Values estimated by a neural network for known or invented materials.

B5 Na1 O9 Sr1 in P21/c
functional: ML-r2SCAN
static dielectric constant κ: 6.03

Ca2 N2 Sr1 in Ibca
functional: ML-r2SCAN
static dielectric constant κ: 18.1

Ca1 H1 K1 O4 Pd1 in P21
functional: ML-r2SCANh
static dielectric constant κ: 8.7

Br1 Na6 O5 V1 in F-43m
functional: ML-r2SCAN
static dielectric constant κ: 5.91

Ba1 O5 Sn2 in C2
functional: ML-HSE06
static dielectric constant κ: 14.5

Ga3 Rb2 in I4/mmm
functional: ML-r2SCAN
static dielectric constant κ: 19.3

C1 Ca1 O3 in P-1
functional: ML-r2SCANh
static dielectric constant κ: 7.9

MgBe3Se18N6 in P21212
functional: ML-r2SCAN and r2SCAN+rVV10
static dielectric constant κ: 7.0